Properties predicted by machine learning for real and hypothetical materials (not simulated directly).

Sc2HfTa3 [Cmmm] was studied in ML-r²SCAN, where its ε2 at 633 nm equals 13.5. Within ML-r²SCAN, Y24As2P6Se9N4O3 [P4mm] is found to have an ε2 at 633 nm of 3.6. RhZn [C2/m] was studied in ML-r²SCAN, where its ε2 at 633 nm equals 25.9. Within ML-r²SCAN, Sn5IrAg4 [P4/mmm] is found to have an ε2 at 633 nm of 18.9. ZnTi4N3 [P63/mmc] was studied in ML-r²SCAN, where its ε2 at 633 nm equals 21.2. Within ML-r²SCAN+rVV10, ordered Ba0.5Sr0.5PdSb [P-3m1] is found to have an ε2 at 633 nm of 8.0. Hf8MnZn4Sn3 [Pbcn] was studied in ML-r²SCAN, where its ε2 at 633 nm equals 19.6. Within ML-r²SCAN, Ti2PdAu9 [P4/mmm] is found to have an ε2 at 633 nm of 22.7. Within ML-r²SCAN, Mg4Sc6P2Au5 [C2/m] is found to have an ε2 at 633 nm of 14.5. Within ML-r²SCAN, Hf3Cu4Mn [P4/mmm] is found to have an ε2 at 633 nm of 16.5. Within ML-r²SCAN, BaGaNiGePt [P2/m] is found to have an ε2 at 633 nm of 13.8. PtMn2Li2 [Cmmm] was studied in ML-r²SCAN, where its ε2 at 633 nm equals 17.8. La2RhAg2 [C2/m] was studied in ML-r²SCAN, where its ε2 at 633 nm equals 16.3. BaMg2ZnSn [I4mm] was studied in ML-r²SCAN, where its ε2 at 633 nm equals 23.3. YMg5Al11Co4 [P4/mmm] was studied in ML-r²SCAN, where its ε2 at 633 nm equals 25.4. Within ML-r²SCAN, GaHf2O4 [Cm] is found to have an ε2 at 633 nm of 3.5. CuAgAuPd [I-4m2] was studied in ML-r²SCAN, where its ε2 at 633 nm equals 14.5. Within ML-r²SCAN+rVV10, Ca2S [I41/amd] is found to have an ε2 at 633 nm of 5.1. Within ML-r²SCAN, BaCa4Al5 [P4/mmm] is found to have an ε2 at 633 nm of 16.9. Within ML-r²SCAN, ScAlPt4 [F-43m] is found to have an ε2 at 633 nm of 27.3. Within ML-r²SCAN, LaIr4Si [P-6m2] is found to have an ε2 at 633 nm of 24.9. Y4SnSe2 [Cmcm] was studied in ML-r²SCAN+rVV10, where its ε2 at 633 nm equals 10.6. Si2Zn4BiAl [P-6m2] was studied in ML-r²SCAN, where its ε2 at 633 nm equals 31.9. Within ML-r²SCAN, ErCu3Sn7 [R-3c] is found to have an ε2 at 633 nm of 30.5.